Machine-learning estimates, not calculations

1. hexagonal GaN, nearest-neighbor pair of a Ti_Ga substitution and Be on the Ga site: surrogate HSE06 binding energy (positive if they attract) (Fermi level at the valence band's top) 0.18 eV
2. bcc Ta, F_int: surrogate r2SCAN migration energy 0.81 eV
3. zinc-blende GaAs, Ge on Ga's site next to Ti on Ga's site: ML-estimated HSE06 energy gain upon Ge_Ga(+1) + Ti_Ga(+1) → Ge_Ga–Ti_Ga(+2) -0.29 eV
4. bulk 2H-MoS2, complex of Li at a Mo site and O at a S site: surrogate HSE06 complex binding energy, Li_Mo(-2) + O_S(0) → Li_Mo–O_S(-2) 0.67 eV
5. hexagonal La2O3, Cd on La's site next to Sr on La's site: estimated HSE06 charge-neutral pair binding energy 0.63 eV
6. monoclinic ZrO2 in P21/c, In occupying one Zr site directly beside Cu at a site normally held by Zr: estimated HSE06 energy lowering upon pairing, Cu_Zr(-2) + In_Zr(-1) → Cu_Zr–In_Zr(-3) -0.1 eV
7. ceria (CeO2) in Fm-3m, Al_Ce substitutional defect next to Zr substituting for Ce: surrogate HSE06 binding energy (attraction positive) for Al_Ce(+1) + Zr_Ce(+1) → Al_Ce–Zr_Ce(+2) 0.56 eV
8. tetragonal SrTiO3, lanthanum on the strontium site beside arsenic substituting for oxygen: estimated HSE06 equilibrium binding energy at the conduction band's bottom -0.04 eV
9. cubic diamond (C), Ag_C-N_i complex: ML-estimated HSE06 (remark: shallow levels aren't counted) transition level above valence band (-1/-2) 3.61 eV
10. 4H-SiC in P63mc, substitutional O on the C sublattice beside Au at a C site: estimated HSE06 (remark: shallow levels aren't counted) +1/0 ionization level above the VBM 1.63 eV
11. bixbyite In2O3, extra F atom between lattice sites paired with the O_i defect at nearest-neighbour distance: ML-HSE06 (remark: shallow levels aren't counted) transition level above valence band (0/-1) 1.52 eV
12. diamond cubic elemental silicon in Fd-3m, Cu interstitial defect paired with a vanadium interstitial defect: estimated HSE06 hybrid DFT (remark: shallow levels aren't counted) transition level above valence band (+1/0) 0.69 eV